Surrogate-model predictions

| Crystal | Method | Remark | Work per unit area to separate the interface into two free surfaces [J m⁻²] |
|---|---|---|---|
| R-3m Bi(01-12) on P-4m2 HgCdTe2(100) [zincblende (110)] | ML-predicted r2SCAN+rVV10 | this method failed a lab check: work of separation | 0.39 |